Neural-network predictions

SrSe(100) [Fm$\bar{3}$m]/Ta$_{3}$N$_{5}$(001) [Cmcm] interface
functional: ML-r²SCAN+rVV10 with HSE06 band edges
valence band offset E$_{v}$(SrSe) − E$_{v}$(Ta$_{3}$N$_{5}$): 0.1 eV

4H SiC(0001)A/YScO$_{3}$(110) [Pnma] interface
functional: ML-r²SCAN+rVV10 with HSE06 band edges
valence band offset E$_{v}$(SiC) − E$_{v}$(YScO$_{3}$): 2.6 eV

Si(111) [Fd$\bar{3}$m]/Ba$_{2}$NF(01$\bar{1}$2) [R$\bar{3}$m] interface
functional: ML-r²SCAN+rVV10 with HSE06 band edges
valence band offset E$_{v}$(Si) − E$_{v}$(Ba$_{2}$NF): 0.1 eV

Pnnm OsSb2(010) on Fd-3m Ge(100)
functional: ML-r²SCAN+rVV10 with HSE06 band edges
valence band offset E$_{v}$(OsSb$_{2}$) − E$_{v}$(Ge): -0.9 eV

KMgF$_{3}$(100) [Pm$\bar{3}$m]/Bi$_{2}$Te$_{3}$(0001) [R$\bar{3}$m] interface
functional: ML-r²SCAN+rVV10 with HSE06 band edges
valence band offset E$_{v}$(KMgF$_{3}$) − E$_{v}$(Bi$_{2}$Te$_{3}$): -3.8 eV

NdGaO$_{3}$(001) [Pnma]/LaAlO$_{3}$(11$\bar{2}$0) [R$\bar{3}$c] interface
functional: ML-r²SCAN+rVV10 with HSE06 band edges
remark: 4f levels left out
valence band offset E$_{v}$(NdGaO$_{3}$) − E$_{v}$(LaAlO$_{3}$): -0.1 eV

As$_{2}$Te$_{3}$(100) [C2/m]/FeSi(100) [P2$_{1}$3] interface
functional: ML-r²SCAN+rVV10 with HSE06 band edges
valence band offset E$_{v}$(As$_{2}$Te$_{3}$) − E$_{v}$(FeSi): 0.3 eV

Pr$_{2}$O$_{3}$(0001) [P$\bar{3}$m1]/BeSe(110) [F$\bar{4}$3m] interface
functional: ML-r²SCAN+rVV10 with HSE06 band edges
remark: 4f levels left out
valence band offset E$_{v}$(Pr$_{2}$O$_{3}$) − E$_{v}$(BeSe): -1.8 eV